Output of a DFT surrogate for materials that may not exist (not first-principles results)

C13H11NO3S (space group P-1) by ML-r2SCAN+rVV10 -> electron effective mass 7.3 electron masses
calcium metaborate-I by ML-r2SCAN -> electron effective mass 0.55 electron masses
Ca5Te4S (space group I4/mmm) by ML-r2SCAN+rVV10 -> electron effective mass 0.40 electron masses
K2Ga3Cu3Sn6Se14 (space group I-42m) by ML-r2SCAN, without spin-orbit coupling, over all directions -> electron effective mass 0.51 electron masses
RbTlMgCl6 (space group P312) by ML-r2SCAN+rVV10 -> electron effective mass 1.26 electron masses
BaAu3GaS4 (space group P-43m) by ML-r2SCAN+rVV10 -> electron effective mass 0.32 electron masses
K2MgHg2Se3S (space group Ibam) by ML-r2SCAN+rVV10 -> electron effective mass 0.29 electron masses
Li6Ac3C3Br3N8 (space group P-1) by ML-r2SCAN -> electron effective mass 1.23 electron masses
Ra4SeS3 (space group Cmmm) by ML-r2SCAN+rVV10 -> electron effective mass 0.43 electron masses
Mg2TeS (space group P63/mmc) by ML-r2SCAN+rVV10 -> electron effective mass 0.33 electron masses
Zn8Ga16AsN23 (space group Pm) by ML-r2SCAN, without spin-orbit coupling, over all directions -> electron effective mass 0.187 electron masses
P2TeS6F2 (space group P-3) by ML-r2SCAN+rVV10 -> electron effective mass 1.37 electron masses